Machine-learning estimates, not calculations

1. AlB2 (10-11) on top of NbB2 (0001): surrogate r2SCAN+rVV10 interface separation energy 4.67 J/m²
2. LaSe (100) on top of Ta3Al2C (100): surrogate r2SCAN+rVV10 interface separation energy 1.94 J/m²
3. Pnma Ni2Ge(100) on P-6m2 WC(11-20): surrogate r2SCAN+rVV10 interface separation energy 3.63 J/m²
4. Pt2Si (100) on top of Ir (111): surrogate r2SCAN+rVV10 interface separation energy 4 J/m²
5. VNi3 (001) on top of tetragonal HfO2 (001): surrogate r2SCAN+rVV10 (remark: this method failed a lab check: work of separation) interface separation energy 2.91 J/m²
6. Ti3O (0001) on top of Rh2P (111): surrogate r2SCAN+rVV10 interface separation energy 4.5 J/m²
7. AgAlSe2 (103) on top of cubic CuI (110): surrogate r2SCAN+rVV10 interface separation energy 0.37 J/m²
8. Ti3B4 (001) on top of Zr2InN (10-10): surrogate r2SCAN+rVV10 interface separation energy 2.28 J/m²
9. RuO2 (101) on top of Nb5N6 (0001): surrogate r2SCAN+rVV10 interface separation energy 3.24 J/m²
10. Pbcn V2C(110) on Fd-3m C(100): surrogate r2SCAN+rVV10 (remark: this method failed a lab check: work of separation) interface separation energy 5.13 J/m²
11. fluorite-structured BaF2 (110) covered by Co (0001): surrogate r2SCAN+rVV10 (remark: this method failed a lab check: a work of adhesion's change between two substrates) work of interfacial separation per unit area 0.44 J/m²
12. TaNi2 (001) on top of YNiSb (100): surrogate r2SCAN+rVV10 (remark: this method failed a lab check: work of separation) interface separation energy 3 J/m²
13. Ti2GaC (0001) on top of Mg4Ta2O9 (0001): surrogate r2SCAN+rVV10 (remark: this method failed a lab check: work of separation) interface separation energy 2.49 J/m²
14. Fd-3m LaRh2(100) on Fm-3m NaCl(100): surrogate r2SCAN+rVV10 (remark: this method failed a lab check: work of separation) interface separation energy 0.61 J/m²
15. Pnma PtSi(011) on I4/mmm Gd2BiO2(101): surrogate r2SCAN+rVV10 interface separation energy 1.53 J/m²
16. ScPt3 (110) on top of CuBr (110): surrogate r2SCAN+rVV10 (remark: this method failed a lab check: work of separation) interface separation energy 1.69 J/m²